# Surrogate-model predictions for possibly hypothetical materials (not calculations)

[ML-r²SCAN] tetragonal palladium pyrophosphate (P-4m2): me* = 1.19 m0
[ML-r²SCAN] orthorhombic Ba₂SrSn₃O₉ (Cmm2): estimated Eg = 1.99 eV
[ML-r2SCANh] monoclinic SiNiSnHgP₄ (P2₁/m): clamped-ion dielectric permittivity ε(∞) = 14.6
[ML-HSE] TiV2O3 (P-3m1): estimated Eg = 0.64 eV
[ML-HSE06+D3] orthorhombic HgGa₂Se₃ (Pmma): ΔHf = -0.52 eV atom⁻¹
[ML-RPBE] tetragonal RaTa₇O₉(201) slab (P4/mmm): ΔE_C (RPBE) = 0.91 eV
[ML-r²SCAN] amorphous SiO2/HfO2 with an oxide layer of 75% Na and 25% Sr (remark: a learned potential made the glass; this method failed a lab check; the HfO2 is largely crystalline): ΔVth = -1.528 V
[ML-r²SCAN] tetragonal Zr₃Rh(001) slab (I-42m): WF = 3.56 eV
[ML-r2SCAN+rVV10] LiTaO₃ (11−20) with a NiAl (110) overlayer (remark: this method failed a lab check): work of interfacial separation per unit area = 1.28 J/m^2
[ML-HSE] kieserite (MgSO₄·H₂O): estimated Eg = 7.95 eV
[ML-r2SCAN+U] triclinic Ca₂NiSbO₆ (P-1) (remark: without LO-TO splitting): highest Γ-point phonon frequency = 709 cm^-1
[ML-r²SCAN] amorphous Si₀.₆₄Al₀.₂₁Zr₀.₁₅O₁.₃₃₂N₀.₃₇₆ (remark: a learned potential made the glass): ε(0) = 7.6
[ML-r2SCAN+rVV10] Au6TiAl2 (C2/c): modulus of elasticity in shear = 35.5 GPa
[an ML model of the study of adsorption in HSE06+D4 (starting from r2SCAN's structures)] Mo9Pt2Rh (Fm-3m), (110) surface: fluorine adsorption energy E_ads at the HSE06-D4 level = -1.69 eV
[ML-r2SCAN+rVV10 with HSE06 band edges] TiS₂–ML WSi₂N₄ interface (remark: this method failed a lab check): electron Schottky barrier = 2.38 eV
[ML-r2SCAN on a learned potential's paths] Sb2Se5 (C2/m), Se migration by the vacancy mechanism, charge: -2, path: the easiest: activation barrier for hopping = 0.61 eV
[ML-r2SCAN with HSE06 band edges] TiZn₂ in contact with GaAs (100) (remark: this method failed a lab check): electron Schottky barrier = 0.53 eV
[ML-r2SCAN+rVV10 with HSE06 band edges] Na₂O (111) with a RuAl (110) overlayer: electron Schottky barrier = 2.46 eV
[ML-HSE] cubic Ag₄Ir₄O₁₃ (F-43m): estimated Eg = 0.00 eV
[ML-r2SCAN+rVV10] C14Na15N3O4S (P-1): ΔHf = -0.61 eV atom⁻¹
[ML-r²SCAN] a-SiO₂/Ti₃Co interface (remark: a learned potential made the glass): work per unit area to separate the interface without relaxation = 2.95 J/m^2
[ML-r²SCAN] tetragonal Al₂F₇ (I-4m2): static εr = 5.54
[ML-r2SCAN+rVV10] amorphous Si₀.₈₇Al₀.₀₈B₀.₀₅O₀.₂₉₁N₁.₀₉₆ (remark: a learned potential made the glass): density ρ = 2.93 g/cc
[ML-r2SCAN+rVV10] monoclinic Sc₃Al₃Hg₄O₁₃(10-2) slab (P2₁/c): specific surface energy = 1.09 J/m^2